Estimated by a model fitted to DFT

At the surrogate r²SCAN+rVV10 level, P-3m1 Sc2C(0001) on F-43m AlSb(111)B (remark: this method failed a lab check: work of separation) shows a work of separation of 2.38 J/m2.
At the surrogate r²SCAN+rVV10 level, Fd-3m La2Zr2O7(110) on Fm-3m BaF2(110) shows a work of separation of 0.64 J/m2.
At the surrogate r²SCAN+rVV10 level, R-3m PdCoO2(01-12) on F-43m GaAs(110) (remark: this method failed a lab check: work of separation) shows a work of separation of 0.9 J/m2.
According to surrogate r²SCAN+rVV10, the PtS(100)/K2PtS2(011) interface has a work of separation of 1.27 J/m2.
According to surrogate r²SCAN+rVV10, the MnO2(110)/RbN3(101) interface has a work of separation of 0.94 J/m2.
According to surrogate r²SCAN+rVV10, P63/mmc Er(10-10) on P63/mmc Cr2AlC(0001) has a work of separation of 3.53 J/m2.
According to surrogate r²SCAN+rVV10, the NbAs(001)/Mg3Sb2(10-11) interface (remark: this method failed a lab check: work of separation) has a work of separation of 2.27 J/m2.
At the surrogate r²SCAN+rVV10 level, the LiC(101)/Cu2MgSiSe4(010) interface shows a work of separation of 0.34 J/m2.
According to surrogate r²SCAN+rVV10, the hexagonal C(0001)/ScB2(0001) interface has a work of separation of 1.32 J/m2.
According to surrogate r²SCAN+rVV10, the Co2MnAl(111)/Co2MnSi(111) interface has a work of separation of 6.33 J/m2.
According to surrogate r²SCAN+rVV10, the Mo2GaC(0001)/Rh(110) interface has a work of separation of 5.57 J/m2.
According to surrogate r²SCAN+rVV10, Pm-3m ScPt3(111) on Pnna BiNbO4(010) (remark: this method failed a lab check: work of separation) has a work of separation of 1.56 J/m2.